Calculated results with some random noise added

monoclinic HfO2, O monovacancy adjacent to the N-on-O substitution / approximate HSE06 (remark: the host may rearrange around N_O–v_O(+5)) / ε(+5/+4) above the valence band maximum: 0.56 eV
4H-SiC, Cl occupying one C site with one O atom in an interstitial position as its nearest neighbour / approximate HSE06 / binding energy of the pair in charge state +1: 2.97 eV
HfZrO4 (space group Pc), nearest-neighbor pair of Al at a Zr site and an Al_Hf substitution, an ordered alloy / approximate HSE06 / binding energy of the complex formed via Al_Hf(-1) + Al_Zr(-1) → Al_Hf–Al_Zr(-2): 0.33 eV
wurtzite AlN, Si on Al's site next to Zn on Al's site / approximate HSE06 / +1/0 level relative to the VBM: 0.59 eV
diamond-cubic Ge, H at an interstitial site adjacent to Si substituting for Ge / approximate HSE06 / position of the +1/-1 level above the VBM: 0.35 eV
diamond cubic Si, nearest-neighbour pair of the As-on-Si substitution and substitutional As on the Si site / approximate HSE06 / energy released by the reaction As_Si(+1) + As_Si(+1) + 2 e⁻ → As_Si–As_Si(0): 0.51 eV
monoclinic ZrO2 (space group P21/c), C_O-F_i complex / approximate HSE06 (remark: C_O–F_i(+4) can rearrange into a lower defect; C_O–F_i can rearrange into a lower defect; F_i can rearrange into a lower defect) / pair binding energy (C_O(+5) + F_i(-1) → C_O–F_i(+4)): 2.65 eV
zinc-blende GaAs, +1 state of the N_As-V_As pair / approximate r2SCAN / kinetic barrier to long-range diffusion (in all three dimensions): 2.59 eV
α-Al2O3, nearest-neighbour configuration of the Cl_O substitutional defect and the Cl-on-O substitution / approximate HSE06 / binding energy for Cl_O(+1) + Cl_O(+1) → Cl_O–Cl_O(+2): -0.15 eV
α-quartz SiO2, nearest-neighbor pair of P on the Si site and N in place of one O atom / approximate HSE06 (remark: the host may rearrange around N_O–P_Si(-2)) / 0/-2 level relative to the VBM: 7.25 eV
zinc-blende GaP (space group F-43m), Te on P's site next to Te on P's site / approximate HSE06 / binding energy for Te_P(+1) + Te_P(+1) → Te_P–Te_P(+2): -0.36 eV
YOF, In_Y bound to a nearest-neighbour Y vacancy, q = -3, rhombohedral / approximate r2SCAN / hopping barrier for long-range diffusion (within the (0 0 1) plane): 2.86 eV
bixbyite In2O3, extra, interstitial F atom beside F in place of one O atom / approximate HSE06 (remark: F_i can rearrange into a lower defect) / binding energy (positive if they attract) (F_O(+1) + F_i(-1) → F_O–F_i(0)): 0.98 eV
La2O3 (space group P-3m1), vanadium migration by the interstitial mechanism, hexagonal, charge +5 / approximate r2SCAN meta-GGA (remark: The lowest form's or the saddle's largest moves, in the smaller cell and then in HSE06, add up to over 0.8 Å, so HSE06's value is less sure) / migration barrier in the (0 0 1) plane: 1.37 eV
beta-Ga2O3 (space group C2/m), vacancy on the O site beside a Ti atom occupying a Ga site / approximate HSE06 / ε(+3/+1) above the valence band maximum: 2.26 eV
wurtzite GaN, Ca_Ga-Mg_Ga pair / approximate HSE06 / binding energy (positive if they attract) (Ca_Ga(0) + Mg_Ga(0) → Ca_Ga–Mg_Ga(0)): 0.53 eV